We used a machine-learned model to estimate what the named method would give for every value below; these are not calculations or measurements. Some random noise has been added.

The predicted binding energy of the complex (> 0 is attractive) for neutral pair from neutral constituents for a Cu interstitial neighboring Co substituting for Ge in α-quartz GeO2, using ML-hybrid DFT (HSE06), is 4.5 eV.
The predicted E_b for neutral defects (energy released on pairing) for N incorporated on the O sublattice adjacent to Ta incorporated on the Sn sublattice in tetragonal SnO, using ML-hybrid DFT (HSE06), is about 1.3 eV.
As for the C–S complex (CB–SN) in c-boron nitride, the E_bind (energy cost of separating the pair) for neutral defects with ML-hybrid DFT (HSE06) comes out at 2.5 eV.
Modelling a defect pair of aluminum on the gallium site and selenium on the arsenic site in gallium monoarsenide with ML-hybrid DFT (HSE06), one finds that the binding energy (positive if they attract) (between neutral defects) is about 0.2 eV.
Estimated binding energy E_b (neutral pair from neutral constituents, positive = bound) for the Ag_i-O_N associate in zinc-blende boron nitride (ML-hybrid DFT (HSE06)): about 2.7 eV.
At the ML-hybrid DFT (HSE06) level, the binding energy of the complex for neutral defects (positive = bound) for bromine at the oxygen position neighboring a hafnium interstitial in cubic Cu2O (No. 224) is about 0.8 eV.
The short answer is that the ML-hybrid DFT (HSE06) binding energy (separated minus paired, all defects neutral) for single-layer MoS2 with a single Na atom replacing Mo sitting right next to substitutional H on the S site is 1.97 eV.
The association energy (neutral defects, positive means attraction) that ML-hybrid DFT (HSE06) assigns to Ba on Be's site next to interstitial Fe in wurtzite BeO (P63mc) is 0.1 eV.
The pair binding energy (neutral defects, positive = bound) for the complex formed by a vacant In site and Al incorporated on the Zn sublattice (VIn–AlZn) in InGaZnO4 (IGZO) (P2/m, #10, ordered arrangement of the alloy atoms), according to ML-hybrid DFT (HSE06), is about 2.9 eV.
For the Cᵢ–Moᵢ complex in zircon-type HfSiO₄, the pair binding energy for neutral defects (positive = bound) at the ML-hybrid DFT (HSE06) level of theory is 5.5 eV.
For reference, the ML-hybrid DFT (HSE06) pairing energy (isolated defects minus complex) for neutral pair from neutral constituents for a complex of a Se dopant on an O site and interstitial Zr in A-La2O3 is about 0.2 eV.
We report the ML-hybrid DFT (HSE06) binding energy (positive if they attract) (between neutral defects) for Pt in an interstitial position next to Li in an interstitial position in 2H-AlN as 2.2 eV.
Entry for F_O–Na_Ge in tetragonal GeO2: ML-hybrid DFT (HSE06) binding energy (positive if they attract) (between neutral defects) = 4.3 eV.
Evaluating the binding energy (positive if they attract) (between neutral defects) for the Se$_{O}$-N$_{O}$ associate in hexagonal La$_2$O$_3$ with ML-hybrid DFT (HSE06) gives 0.32 eV.
With exchange and correlation described by ML-hybrid DFT (HSE06), the E_bind (neutral pair from neutral constituents, energy cost of separating the pair) for Nb on Si's site next to Sn on Zr's site in ZrSiO4 (I41/amd) is 0.84 eV.
